Machine-learning estimates, not calculations

Formula	Symmetry	Case	Theory	Result
tetragonal ZrO2	P42/nmc, #137	interstitial vanadium diffusion, q=+5	surrogate HSE06	migration barrier 2.43 eV
TiO2	P42/mnm	migration of interstitial Cr, rutile, charge +6	ML-predicted r2SCAN	migration barrier 0.85 eV
4H-silicon carbide	-	migration of the vanadium interstitial, charge state +1	estimated hybrid DFT (HSE06)	migration barrier 3.15 eV
ZnTe	F4̄3m, no. 216	diffusion of interstitial vanadium, zinc-blende, net charge 0	ML-DFT-r2SCAN	migration barrier 0.99 eV
CaF2	-	As_i in the +3 charge state, fluorite-type	ML-r2SCAN	activation energy for migration 1.92 eV
Y2O3	Ia-3	Cu_i carrying total charge +2, bixbyite	ML-estimated r2SCAN	migration enthalpy 0.91 eV
BeO	-	diffusing Br interstitials [+1], wurtzite	ML-r2SCAN	migration barrier 1.68 eV
SiO2	-	P(O) diffusing via V(O) in charge state +1, α-quartz	estimated HSE06	long-range migration barrier 4.03 eV
HfSiO4	-	interstitial Pd atom in the +4 charge state, zircon-type	ML-r2SCAN	migration energy 1.3 eV
Si2N2O	Cmc21	Sc interstitial in the +3 charge state, orthorhombic	ML-predicted HSE06	migration enthalpy 0.94 eV
SnO2	P42/mnm	Cr atom at an interstitial site [+2], rutile	ML-predicted r2SCAN	migration energy 0.91 eV
zinc-blende GaSb	-	Ar atom at an interstitial site with charge 0	estimated HSE06	diffusion barrier 1.01 eV